## monoclinic Lu$_3$Ta$_{10}$Al$_2$ReC$_8$ (Pm)
ML-r2SCAN+rVV10 results
bulk modulus B$_0$: 213 GPa